# Values estimated by a neural network for possibly hypothetical materials (not simulated directly)

Calculations on ScVRh2 [P4/mmm, #123] with ML-r2SCAN meta-GGA yield a Q_LSP (−ε′/ε″) at 633 nm of 0.1. With ML-r2SCAN+U, we obtain for FeMoF6 [P-1] (at 300 K) a lattice thermal conductivity of 6 W/(m K). Calculations on Hf2Co9Sn [P4/mmm, #123] with ML-r2SCAN meta-GGA yield an interband part of Im ε(ω) at a photon energy of 0.5 eV of 55. Calculations on SrCdZnGe2 [I-4m2, #119] with ML-r2SCAN meta-GGA yield a minimum unscreened plasma energy over polarizations of 3.2 eV. Calculations on DyRu4B [P6/mmm, #191] with ML-r2SCAN meta-GGA (remark: 4f moments left out) yield a current spin polarization of 6 %. Calculations on Nd4MgNb2SiO14 [Pnma] with ML-HSE06 hybrid DFT (remark: 4f levels left out) yield a predicted direct band gap of 4.9 eV. Calculations on Ti2PtPd [P4/mmm, #123] with ML-r2SCAN meta-GGA (remark: probably metallic, and in good metals electrons carry most of the heat) yield a minimum lattice thermal conductivity of 1.0 W/(m K). With ML-r2SCAN meta-GGA, we obtain for Sc6Si2PCa3 [C2/m, #12] a ħω of the lowest plasmon of 13 eV.